Machine-learning estimates, not calculations

estimated HSE06 hybrid DFT run on monoclinic HfO2 [P2_1/c], pair made of substitutional Cu on the Hf site and substitutional Ca on the Hf site (remark: shallow levels aren't counted) finished: (-5/-4) thermodynamic transition level above the valence band edge = 3.75 eV
ML-predicted HSE06 hybrid DFT run on cubic Y2O3 [Ia-3], Ga on Y's site next to In on Y's site (remark: shallow levels aren't counted) finished: (-3/-2) thermodynamic transition level above the valence band edge = 5.56 eV
estimated HSE06 hybrid DFT run on zinc-blende GaAs [F-43m], Lu on Ga's site next to interstitial H (remark: shallow levels aren't counted) finished: (-1/+1) thermodynamic transition level above the valence band edge = 0.88 eV
surrogate HSE06 hybrid DFT run on bixbyite In2O3 [Ia-3], pair made of substitutional Ge on the In site and substitutional C on the In site (remark: shallow levels aren't counted) finished: (+2/+3) thermodynamic transition level above the valence band edge = 0.28 eV
ML-predicted HSE06 hybrid DFT run on rutile TiO2 [P42/mnm], Si on O's site next to Ta on Ti's site (remark: shallow levels aren't counted) finished: (0/+1) thermodynamic transition level above the valence band edge = 2.7 eV
ML-HSE06 hybrid DFT run on cubic BN, pair made of the Cl interstitial and a missing B atom (remark: shallow levels aren't counted) finished: (-2/-1) thermodynamic transition level above the valence band edge = 3.02 eV
ML-HSE06 hybrid DFT run on Si2N2O [Cmc2_1], pair made of the Be interstitial and antisite O on the Si sublattice (remark: shallow levels aren't counted) finished: (+1/+2) thermodynamic transition level above the valence band edge = 1.26 eV
estimated HSE06 hybrid DFT run on beta-Ga2O3 [C2/m], I on O's site next to Si on Ga's site (remark: shallow levels aren't counted) finished: (+2/+3) thermodynamic transition level above the valence band edge = 0.28 eV
surrogate HSE06 hybrid DFT run on monoclinic ZrO2, pair made of the H interstitial and antisite Zr on the O sublattice (remark: shallow levels aren't counted) finished: (+3/+5) thermodynamic transition level above the valence band edge = 2.65 eV
surrogate HSE06 hybrid DFT run on α-Al2O3, pair made of the vanadium interstitial and the Na interstitial (remark: shallow levels aren't counted) finished: (0/+1) thermodynamic transition level above the valence band edge = 6.55 eV
ML-HSE06 hybrid DFT run on wurtzite AlN, pair made of substitutional S on the N site and substitutional Fe on the Al site (remark: shallow levels aren't counted) finished: (0/+1) thermodynamic transition level above the valence band edge = 2.45 eV
estimated HSE06 hybrid DFT run on ordered Hf0.5Zr0.5O2 [Pc], pair made of substitutional W on the Hf site and substitutional Ta on the Zr site, an ordered alloy (remark: shallow levels aren't counted) finished: (-3/-2) thermodynamic transition level above the valence band edge = 4.97 eV
surrogate HSE06 hybrid DFT run on zincblende AlAs, pair made of the N interstitial and the Fe interstitial (remark: shallow levels aren't counted) finished: acceptor ionization energy (-1/0) = 1.62 eV
ML-HSE06 hybrid DFT run on 3C-GaP, pair made of the Cr interstitial and substitutional Fe on the Ga site (remark: shallow levels aren't counted) finished: (0/+1) thermodynamic transition level above the valence band edge = 0.68 eV
ML-predicted HSE06 hybrid DFT run on rutile GeO2 [P42/mnm], Sb on Ge's site next to interstitial Li (remark: shallow levels aren't counted) finished: (0/+2) thermodynamic transition level above the valence band edge = 3.65 eV
ML-predicted HSE06 hybrid DFT run on rocksalt MgO, pair made of substitutional Ni on the Mg site and substitutional Na on the Mg site (remark: shallow levels aren't counted) finished: (0/+1) thermodynamic transition level above the valence band edge = 0.77 eV
ML-predicted HSE06 hybrid DFT run on β-Si3N4 [P63/m], Ga on Si's site next to Ge on Si's site (remark: shallow levels aren't counted) finished: acceptor ionization energy (-1/0) = 0.56 eV
estimated HSE06 hybrid DFT run on HfSiO4 [I4_1/amd], pair made of the C interstitial and antisite Hf on the Si sublattice (remark: shallow levels aren't counted) finished: (+1/+2) thermodynamic transition level above the valence band edge = 2.91 eV
surrogate HSE06 hybrid DFT run on C [Fd-3m], N on C's site next to interstitial vanadium (V, which isn't a vacancy) (remark: shallow levels aren't counted) finished: (+1/+2) thermodynamic transition level above the valence band edge = 0.98 eV
ML-predicted HSE06 hybrid DFT run on zincblende Si0.5Ge0.5, pair made of substitutional Na on the Ge site and substitutional C on the Si site, an ordered alloy (remark: shallow levels aren't counted) finished: (0/+1) thermodynamic transition level above the valence band edge = 0.05 eV
estimated HSE06 hybrid DFT run on cubic Sc2O3 [Ia-3], Cu on Sc's site next to P on Sc's site (remark: shallow levels aren't counted) finished: (0/+1) thermodynamic transition level above the valence band edge = 2.53 eV
ML-predicted HSE06 hybrid DFT run on Ge-I, pair made of a substitutional Mg dopant and a substitutional In dopant (remark: shallow levels aren't counted) finished: (-2/-1) thermodynamic transition level above the valence band edge = 0.34 eV
ML-HSE06 hybrid DFT run on ceria (CeO2) [Fm-3m], pair made of substitutional Ta on the Ce site and substitutional Nb on the Ce site (remark: shallow levels aren't counted) finished: (0/+1) thermodynamic transition level above the valence band edge = 3.15 eV
ML-estimated HSE06 hybrid DFT run on hexagonal La2O3, pair made of substitutional Ga on the La site and substitutional C on the La site (remark: shallow levels aren't counted) finished: (-3/-1) thermodynamic transition level above the valence band edge = 4.05 eV